# Predictions of a model fitted to DFT for known or invented materials (not calculations)

formula  space group  method  result
CaMg3Au2  Pmc21  ML-r²SCAN  longitudinal sound speed 3.6 km/s
Au3Si  Fm-3m  ML-r²SCAN  transverse sound speed 1.09 km/s